Rough figures, taken from calculations and perturbed at random

Task: estimate the approximate r2SCAN result for Co diffusing interstitially in ordered zinc-blende Si₀.₅Ge₀.₅ (charge state 0, unpaired electrons: 1) (remark: The lowest form's or the saddle's largest moves, in the smaller cell and then in HSE06, add up to over 0.8 Å, so HSE06's value is less sure; In HSE06 the form with 3 unpaired electrons is 0.11 eV lower, and its own barrier is 0.89 eV).
Answer: migration barrier for 3D diffusion 0.45 eV

Task: estimate the approximate HSE06 result for the complex formed by Hf-site Sn and the Hf vacancy in baddeleyite-type hafnium dioxide (remark: Sn_Hf–v_Hf(-4) may not be converged; Sn_Hf–v_Hf can rearrange into a lower defect; v_Hf(-4) may not be converged).
Answer: E_b (energy cost of separating the pair) for Sn_Hf (q = 0) + V_Hf (q = -4) ⇌ (Sn_Hf–V_Hf) (q = -4) 0.34 eV

Q: What does approximate HSE06 give for the complex formed by Ga-site C and a F interstitial in wurtzite gallium mononitride in P6₃mc (remark: C_Ga–F_i can rearrange into a lower defect)?
A: The transition level ε(+1/0) measured from the VBM is 0.73 eV.

Task: estimate the approximate HSE06 result for the complex formed by C-site B and Si-site Sc in 4H-carborundum in P6₃mc (remark: B_C–Sc_Si can rearrange into a lower defect).
Answer: E_b (energy cost of separating the pair) for B_C (q = 0) + Sc_Si (q = -1) ⇌ (B_C–Sc_Si) (q = -1) 0.93 eV

Q: What does approximate HSE06 give for Ga on Al's site next to Hf on Al's site in α-Al2O3 in R-3c?
A: The E_b (energy cost of separating the pair) for E_F at midgap is 0.12 eV.

Task: estimate the approximate HSE06 result for the complex formed by an As-on-Ga antisite defect and Ga-site In in zinc-blende gallium monoarsenide in F-43m.
Answer: E_b (energy cost of separating the pair) for neutral pair from neutral constituents -0.61 eV

Task: estimate the approximate r2SCAN result for the Ge–vacancy pair moving on the In sublattice in bixbyite indium sesquioxide (charge state -2).
Answer: migration barrier for 3D diffusion 2.59 eV

Q: What does approximate HSE06 give for Co diffusing interstitially in zinc-blende aluminium arsenide (charge state +1, unpaired electrons: 2)?
A: The migration barrier for 3D diffusion is 1.36 eV.

Task: estimate the approximate r2SCAN result for Ti migration by the vacancy mechanism in MgO in Fm-3m (rock-salt, on Mg's site, paired with a vacancy of Mg, charge 0).
Answer: migration barrier for 3D diffusion 2.64 eV

Q: What does approximate HSE06 give for the complex formed by a substitutional Al atom and a Si interstitial in diamond cubic elemental silicon in Fd-3m (remark: Al_Si–Si_i(+2) has rearranged away from the named sites)?
A: The E_b (energy cost of separating the pair) for E_F at the VBM is 2.08 eV.

Q: What does approximate HSE06 give for the complex formed by the Zn vacancy and the Zn vacancy in indium gallium zinc oxide in P2/m (an ordered alloy) (remark: v_Zn–v_Zn(-4) may not be converged; v_Zn–v_Zn can rearrange into a lower defect)?
A: The E_b (energy cost of separating the pair) for V_Zn (q = -2) + V_Zn (q = -2) ⇌ (V_Zn–V_Zn) (q = -4) is -1.23 eV.

Task: estimate the approximate HSE06 result for the complex formed by the Ga vacancy and a H interstitial in zinc-blende gallium monophosphide (remark: v_Ga can rearrange into a lower defect).
Answer: E_b (energy cost of separating the pair) for E_F at the VBM 1.68 eV

Task: estimate the approximate HSE06 result for S on N's site next to a vacancy of B in BN in F-43m (remark: S_N–v_B(0) has rearranged away from the named sites).
Answer: transition level ε(0/−1) measured from the VBM 2.93 eV

Task: estimate the approximate HSE06 result for the complex formed by the O vacancy and a H interstitial in cubic scandium(III) oxide (remark: at or just beyond a band edge in HSE06).
Answer: transition level ε(−1/−2) measured from the VBM 5.56 eV

Task: estimate the approximate HSE06 result for Na on Cu's site next to Zn on Cu's site in Cu2O in Pn-3m.
Answer: E_b (energy cost of separating the pair) for E_F at the CBM 0.7 eV

Task: estimate the approximate HSE06 result for Sr on La's site next to Y on La's site in hexagonal La2O3 in P-3m1.
Answer: E_b (energy cost of separating the pair) for Sr_La (q = -1) + Y_La (q = 0) ⇌ (Sr_La–Y_La) (q = -1) -0.25 eV

Task: estimate the approximate HSE06 result for a vacancy of O next to a vacancy of Y in cubic Y2O3 in Ia-3 (remark: the host may rearrange around v_O–v_Y(+3); the host may rearrange around v_Y(+1)).
Answer: E_b (energy cost of separating the pair) for V_O (q = +2) + V_Y (q = +1) ⇌ (V_O–V_Y) (q = +3) 1.28 eV

Q: What does approximate HSE06 give for the complex formed by Zr-site Ta and the O vacancy in monoclinic zirconium oxide in P2₁/c?
A: The E_b (energy cost of separating the pair) for Ta_Zr (q = +1) + V_O (q = +1) ⇌ (Ta_Zr–V_O) (q = +2) is -0.1 eV.

Q: What does approximate HSE06 give for the complex formed by O-site N and Ge-site Si in argutite (germanium oxide)?
A: The E_b (energy cost of separating the pair) for N_O (q = -1) + Si_Ge (q = 0) ⇌ (N_O–Si_Ge) (q = -1) is -0.74 eV.

Task: estimate the approximate HSE06 result for the complex formed by N-site C and Si-site Hf in β-trisilicon tetranitride.
Answer: E_b (energy cost of separating the pair) for neutral pair from neutral constituents -0.26 eV

Q: What does approximate HSE06 give for the complex formed by O-site C and Si-site Ge in low quartz (silicon(IV) oxide) (remark: C_O–Ge_Si can rearrange into a lower defect)?
A: The transition level ε(−1/−2) measured from the VBM is 5.81 eV.

Task: estimate the approximate HSE06 result for the complex formed by F-site O and F-site O in alpha-calcium difluoride.
Answer: transition level ε(0/−2) measured from the VBM 5.05 eV

Q: What does approximate HSE06 give for the complex formed by Al-site B and Al-site Zr in wurtzite aluminium nitride?
A: The E_b (energy cost of separating the pair) for B_Al (q = 0) + Zr_Al (q = -1) ⇌ (B_Al–Zr_Al) (q = -1) is 0.27 eV.